interface between Mo(110) and Ta3N5(011); ML-r2SCAN+rVV10 (remark: this method failed a lab check); metal–substrate work of adhesion W_a (not exceeding 2σ_metal): 2.7 J m-2
interface between Al3Sc(111) and TiB(210); ML-r2SCAN+rVV10 (remark: this method failed a lab check); metal–substrate work of adhesion W_a (not exceeding 2σ_metal): 3.0 J m-2
interface between Mo(110) and LaInO3(001); ML-r2SCAN+rVV10 (remark: this method failed a lab check); metal–substrate work of adhesion W_a (not exceeding 2σ_metal): 2.7 J m-2
interface between Ni(001) and Al-terminated Nb2AlC(0001); ML-r2SCAN+rVV10 (remark: this method failed a lab check); metal–substrate work of adhesion W_a (not exceeding 2σ_metal): 4.7 J m-2
interface between Ga(010) and W-terminated W2B(001); ML-r2SCAN+rVV10 (remark: this method failed a lab check); metal–substrate work of adhesion W_a (not exceeding 2σ_metal): 2.6 J m-2
interface between Cd(0001) and HfC(110); ML-r2SCAN+rVV10 (remark: this method failed a lab check); metal–substrate work of adhesion W_a (not exceeding 2σ_metal): 0.9 J m-2
interface between Fe(110) and NbO(110); ML-r2SCAN+rVV10 (remark: this method failed a lab check); metal–substrate work of adhesion W_a (not exceeding 2σ_metal): 3.4 J m-2
interface between Ru(0001) and WB(110); ML-r2SCAN+rVV10 (remark: this method failed a lab check); metal–substrate work of adhesion W_a (not exceeding 2σ_metal): 4.7 J m-2
interface between RuAl(110) and CaMoO4(001); ML-r2SCAN+rVV10 (remark: this method failed a lab check); metal–substrate work of adhesion W_a (not exceeding 2σ_metal): 1.0 J m-2
interface between Cd(0001) and quartz-structured SiO2(0001); ML-r2SCAN+rVV10 (remark: this method failed a lab check); metal–substrate work of adhesion W_a (not exceeding 2σ_metal): 0.25 J m-2
interface between Nb(110) and B-terminated HfB2(0001); ML-r2SCAN+rVV10 (remark: this method failed a lab check); metal–substrate work of adhesion W_a (not exceeding 2σ_metal): 5 J m-2
interface between Ag(001) and NaF(001); ML-r2SCAN+rVV10 (remark: this method failed a lab check); metal–substrate work of adhesion W_a (not exceeding 2σ_metal): 0.36 J m-2